crystalline Mo<sub>3</sub>WC<sub>4</sub> on an a-HfO<sub>2</sub> substrate
functional: ML-r2SCAN meta-GGA
remark: a learned potential made the glass
unrelaxed work of separation: 1.39 J/m²

Pb<sub>3</sub>NdAlTi<sub>3</sub>O<sub>12</sub> (R3c, no. 161), vanadium substituting for Ti
functional: an ML model of the study of a defect (r2SCAN, against HSE06's band edges)
remark: further charges may be stable
defect's formation energy in mid-gap, under the growth that favours it: 0.04 eV

junction between PbHf<sub>0.25</sub>Ti<sub>0.75</sub>O<sub>3</sub> and AgNbO<sub>3</sub> (substrate: NdGaO<sub>3</sub>(001))
functional: an ML model of a dielectric-dependent hybrid + SOC
remark: this method failed a lab check
hole barrier from the first layer into the second: 0.18 eV

Rb<sub>2</sub>PbMgBr<sub>4</sub>F<sub>2</sub> (R3m, no. 160)
functional: ML-HSE06 hybrid DFT
estimated band gap: 4.31 eV

Fdd2 PtF4(100) on Fd-3m Si(110)
functional: ML-r2SCAN+rVV10 with HSE06 band edges
valence offset (film less substrate): -1.55 eV

amorphous Si79B21 oxynitride with 12% N
functional: ML-r2SCAN meta-GGA
remark: a learned potential made the glass
static dielectric constant: 4.04

antimony (Sb) (R-3m, no. 166), rhodium dissolved at low concentration
functional: ML-r2SCAN+rVV10
heat of solution from its element: 0.23 eV

Si/a-B<sub>0.6</sub>Ga<sub>0.4</sub>O<sub>1.5</sub> interface
functional: ML-r2SCAN with hybrid band edges
remark: a learned potential made the glass; this method failed a lab check
electron barrier: 1.29 eV

amorphous Si52Y44Ti4 oxide
functional: an ML model of a learned potential
density: 3.66 g/cm³

junction between K<sub>0.5</sub>Ag<sub>0.5</sub>TaO<sub>3</sub> and CaZrO<sub>3</sub> (substrate: Sr<sub>0.5</sub>Pb<sub>0.5</sub>Zr<sub>0.5</sub>Sn<sub>0.5</sub>O<sub>3</sub>(001))
functional: an ML model of a dielectric-dependent hybrid + SOC
remark: this method failed a lab check
electron barrier from the first layer into the second: 1.91 eV

Rb<sub>3</sub>VS<sub>4</sub> (Pnna, no. 52), (1 0 0) facet
functional: ML-r2SCAN+rVV10
ionization energy: 4.53 eV

Fm-3m Pb(110) on Cmc21 Y3GaO6(110)
functional: ML-r2SCAN+rVV10 with HSE06 band edges
remark: this method failed a lab check
electron barrier: 1.90 eV

amorphous Mg0.7Hf0.3O1.3 on 4H-SiC
functional: ML-r2SCAN with hybrid band edges
remark: a learned potential made the glass; this method failed a lab check
electron barrier: 0.35 eV

NbCo<sub>2</sub>Ga contact on AlP(001)
functional: ML-r2SCAN meta-GGA
interface energy: 1.55 J/m²

MnInAlTe<sub>4</sub> (I-4, no. 82), T/K = 300
functional: ML-r2SCAN+rVV10
isotopically pure lattice thermal conductivity: 3.6 W/(m K)

Y<sub>2</sub>Ge<sub>2</sub>Te<sub>5</sub> (P-3m1, no. 164), (0001) facet
functional: ML-r2SCAN meta-GGA
ionization energy: 5.63 eV